P$\bar{3}$1m SrSb$_{2}$O$_{6}$ (10$\bar{1}$1) with a R$\bar{3}$m Sb$_{2}$Te$_{2}$Se (0001) overlayer by ML-r²SCAN+rVV10 with HSE06 band edges => valence offset (film less substrate) 3.48 eV
F$\bar{4}$3m CuI (110) with a F$\bar{4}$3m AlP (100) overlayer by ML-r²SCAN+rVV10 with HSE06 band edges => valence offset (film less substrate) -0.73 eV